Properties predicted by machine learning for possibly hypothetical materials (not first-principles results).

We ran ML-r2SCAN on CaBAsO₅ in C2/c and found that its r2SCAN-calculated ε_inf is 3.43.
We ran ML-r²SCAN with HSE06 band edges on an Ag₃Sb/AlN(0001) stack (remark: this method failed a lab check) and found that its Schottky barrier height for electrons is 2.03 eV.
When BaTeSe₂N in P6₃/mmc is calculated with ML-r²SCAN+rVV10, the bare plasma frequency ωpl is 3.66 eV.
We ran ML-r2SCAN on Ni₂Sb₂P₆Pd₈W in Cm and found that its G is 43.9 GPa.
We ran ML-HSEsol on ZnAl₃As₃Te in Pmn2₁ (remark: without LO-TO splitting) and found that its highest Γ-point phonon frequency is 385 cm^-1.
We ran ML-r2SCAN on a neutral missing Mn atom in Mn₂Ge in Cmmm (Mn-rich growth conditions) and found that its defect formation enthalpy ΔHf is 0.78 eV.
When Ba₆Li₆Ti₂In₇AuO₂₃ in I-42d is calculated with ML-r2SCAN, the estimated electronic band gap is 2.26 eV.
When Sc2Au3P4 in P1 is calculated with ML-r²SCAN+rVV10, the ΔHf is -0.71 eV/atom.
We ran ML-r2SCAN on Rh₂ZrC₂ in P-3m1 and found that its K0 is 237 GPa.
When Rb₂KRhH₆ in Fm-3m is calculated with ML-r2SCAN, the estimated electronic band gap is 3.21 eV.
When the (10-10) surface of AgCs3Ru2O9 in P63/mmc is calculated with ML-r2SCAN, the surface energy σ is 0.24 J/m2.
When Pt(001) on a wurtzite-type BeO(10−10) substrate is calculated with ML-r²SCAN+rVV10 (remark: this method failed a lab check), the W_sep is 0.89 J/m2.
When La₁₀Pa₃Ta₃N₁₆ in Pma2 is calculated with ML-r2SCAN, the K0 is 158 GPa.
We ran ML-r²SCAN+rVV10 on a-Si-La-Al-O (cation ratio Si:La:Al = 72:18:10) (remark: a learned potential made the glass) and found that its ΔEf is -3.14 eV/atom.
When Rb₄Bi₃SbF₁₆ in P1 is calculated with ML-r2SCAN, the r2SCAN-calculated ε_inf is 2.67.
We ran ML-r2SCAN on Sc₂NiAl₄Ge₂ in I4/mmm and found that its electron-phonon resistivity at 300 K is 21.9 μΩ-cm.